{"formula": "C20H20Nb6O4PSe12", "sg": "P-1", "xc": "ML-r2SCAN+rVV10", "free-carrier plasma frequency [eV]": 0.74}
{"formula": "TiPd5Hg2", "sg": "P4/mmm", "xc": "ML-r2SCAN", "free-carrier plasma frequency [eV]": 3.24}
{"formula": "TiAlIr2Ga2", "sg": "P4/nmm", "xc": "ML-r2SCAN", "free-carrier plasma frequency [eV]": 3.84}
{"formula": "intermetallic HfTiNbZn", "sg": "Pm-3m", "xc": "ML-r2SCAN", "free-carrier plasma frequency [eV]": 4.11}
{"formula": "NaLiLa3Bi3O8", "sg": "P4/nmm", "xc": "ML-r2SCAN", "ħω_p (r²SCAN) [eV]": 4.09}
{"formula": "Y5Cr6B8Pd2W6", "sg": "Amm2", "xc": "ML-r2SCAN", "free-carrier plasma frequency [eV]": 1.83}
{"formula": "intermetallic CaV2In6", "sg": "P6/mmm", "xc": "ML-r2SCAN", "free-carrier plasma frequency [eV]": 2.47}
{"formula": "Mn2BeFeGeIr6", "sg": "Imm2", "xc": "ML-r2SCAN", "free-carrier plasma frequency [eV]": 3.14}
{"formula": "intermetallic MgWRh2", "sg": "Pmmm", "xc": "ML-r2SCAN", "free-carrier plasma frequency [eV]": 6.23}
{"formula": "lanthanum yttrium germanide La5YGe2", "sg": "I4/mcm", "xc": "ML-r2SCAN", "free-carrier plasma frequency [eV]": 1.95}
{"formula": "intermetallic Sr4Sn3Bi20Pb9", "sg": "Cmcm", "xc": "ML-r2SCAN", "free-carrier plasma frequency [eV]": 2.71}
{"formula": "La6Co3Te", "sg": "P21/m", "xc": "ML-r2SCAN", "free-carrier plasma frequency [eV]": 1.50}
{"formula": "thulium tungsten nitride TmWN2", "sg": "R-3m", "xc": "ML-r2SCAN, from the Fermi surface", "mean plasma energy ħω_p [eV]": 5.25}
{"formula": "CaLa2TiN", "sg": "C2/m", "xc": "ML-r2SCAN", "free-carrier plasma frequency [eV]": 2.13}
{"formula": "CaLa2P2", "sg": "P4/mbm", "xc": "ML-r2SCAN+rVV10", "free-carrier plasma frequency [eV]": 1.55}
{"formula": "intermetallic SrAg4Au", "sg": "F-43m", "xc": "ML-r2SCAN", "free-carrier plasma frequency [eV]": 5.09}
{"formula": "intermetallic Ta4GaZn", "sg": "Cmmm", "xc": "ML-r2SCAN", "free-carrier plasma frequency [eV]": 4.51}
{"formula": "As6NiGe2", "sg": "P-62m", "xc": "ML-r2SCAN", "free-carrier plasma frequency [eV]": 3.94}
{"formula": "strontium palladium silicide Sr4Pd4Si", "sg": "P4_2/n", "xc": "ML-r2SCAN", "free-carrier plasma frequency [eV]": 2.40}
{"formula": "intermetallic Nb8Ir", "sg": "I4/mmm", "xc": "ML-r2SCAN, from the Fermi surface", "mean plasma energy ħω_p [eV]": 5.68}
{"formula": "cobalt manganese sulfide Co3MnS4", "sg": "P-43m", "xc": "ML-r2SCAN", "free-carrier plasma frequency [eV]": 1.06}
{"formula": "intermetallic Y4Ac3Ru2", "sg": "P2/m", "xc": "ML-r2SCAN", "free-carrier plasma frequency [eV]": 1.96}
{"formula": "Ca3LaAl3Zn4ReNi12", "sg": "Pmn21", "xc": "ML-r2SCAN", "free-carrier plasma frequency [eV]": 2.61}
{"formula": "lanthanum gadolinium tin chloride La3Gd3Sn6Cl4", "sg": "R3m", "xc": "ML-r2SCAN+rVV10", "free-carrier plasma frequency [eV]": 1.83}
{"formula": "scandium chromium iridium boride Sc2CrIr5B2", "sg": "P4/mbm", "xc": "ML-r2SCAN", "free-carrier plasma frequency [eV]": 2.49}
{"formula": "intermetallic Y2Pt3Zn5", "sg": "P1", "xc": "ML-r2SCAN", "free-carrier plasma frequency [eV]": 3.51}
{"formula": "scandium cobalt arsenide Sc6CoAs2", "sg": "P-62m", "xc": "ML-r2SCAN", "free-carrier plasma frequency [eV]": 1.94}
{"formula": "intermetallic Mg4RuIrSn2", "sg": "P-6m2", "xc": "ML-r2SCAN", "free-carrier plasma frequency [eV]": 4.64}
{"formula": "intermetallic Sr2NiGa6", "sg": "Fm-3m", "xc": "ML-r2SCAN", "free-carrier plasma frequency [eV]": 4.85}
{"formula": "Ba6AlGaBPd11", "sg": "Immm", "xc": "ML-r2SCAN", "free-carrier plasma frequency [eV]": 2.44}
{"formula": "intermetallic Y3Ga5", "sg": "Pnma", "xc": "ML-r2SCAN, from the Fermi surface", "mean plasma energy ħω_p [eV]": 2.33}
{"formula": "Zr3Ni2RuCu3", "sg": "P-62m", "xc": "ML-r2SCAN", "free-carrier plasma frequency [eV]": 3.34}